Estimates, from a fitted model

compound | ML-estimated band gap [eV]
Cu0.1905Ag0.4445Ga0.62Ge0.375S2: 2.55
Na0.5Zn0.8Ge1.5Al0.2N3: 3.24
AgCr(AsS3)2: 1.29
LiGdSe2: 2.68
Na2CdGeSe4: 2.38
Cs2PtBr5.39I0.61: 1.55
As4CdGe2Zn: 0.86
NaEr0.01Yb0.99Se2: 1.91
Sr0.01Pb0.99Se: 0.25
Ru0.95Ti0.05Se2: 0.85
V0.04Eu0.96CdSnS4: 2.20
KNd2Ag0.02Cu0.98S4: 1.92
NaB9PbO15: 4.33
YbSbSe4: 0.76
SrCuSeBr (P4/nmm, no. 129): 2.53
V2W2O9: 1.67
Zn0.52Cd2.48P2: 0.81
Al0.2Fe0.8N: 0.62
NaNiC3N3: 2.83
NaTaO0.12S2.88: 1.46
LiTmSi0.92Ge0.08O4: 6.90
Ba2AlSbSe5: 2.07
K0.8Cs1.2CaCr2O8: 2.64
In1.99Sn0.01O3: 3.32